Ca2Pt3Al9 (Cmcm) | ML-r²SCAN | reflectance at 650 nm: 51.7 %
Hf2Pt2Pd2InAl (P-4m2) | ML-r²SCAN | reflectance at 650 nm: 52.5 %
K4PtGa12 (Im-3m) | ML-r²SCAN | reflectance at 650 nm: 59.7 %
GaInSn (P1) | ML-r²SCAN | reflectance at 650 nm: 81.9 %
La2Ni6SiB (R-3m) | ML-r²SCAN | reflectance at 650 nm: 57.0 %
VGa18Cu2Au15 (P21/m) | ML-r²SCAN | reflectance at 650 nm: 71.5 %
Ir2HfSi (Cmcm) | ML-r²SCAN | reflectance at 650 nm: 47.2 %
Sc3Ni2Ge3 (Cmcm) | ML-r²SCAN | reflectance at 650 nm: 48.4 %
Sr2Al3 (Fdd2) | ML-r²SCAN | reflectance at 650 nm: 62.1 %
Hf6MgBRh (Ibam) | ML-r²SCAN | reflectance at 650 nm: 55.8 %
Bi2Ni6P (P-3) | ML-r²SCAN | reflectance at 650 nm: 58.1 %
Al4Co3Pd9 (R-3m) | ML-r²SCAN | reflectance at 650 nm: 62.8 %
TiTa2Al2 (P4/mbm) | ML-r²SCAN | reflectance at 650 nm: 46.7 %
Ba2ZrAl3 (Fmmm) | ML-r²SCAN | reflectance at 650 nm: 49.9 %
CuHg3Se4 (I-42m) | ML-r²SCAN | reflectance at 650 nm: 22.4 %
TiMn2Ru (P4/mmm) | ML-r²SCAN | reflectance at 650 nm: 55.5 %